Estimated by a model fitted to DFT

Crystal  Theory  Remark  Result
V(110) on PdSi(011) (MnP structure)  ML-predicted r2SCAN+rVV10  this method has passed no lab check, and failed one on pairs that react  ideal work of separation (W_sep) 3.9 J m-2
Sn(100) on top of Co2B(101)  ML-predicted r2SCAN+rVV10  -  separation work 2.7 J m-2
RbLuO2(10-14) on top of SrSi6N8(110)  ML-predicted r2SCAN+rVV10  -  separation work 1.3 J m-2
NbAs(101) on top of hexagonal CdS(10-10)  ML-predicted r2SCAN+rVV10  this method failed a lab check: work of separation  separation work 1.2 J m-2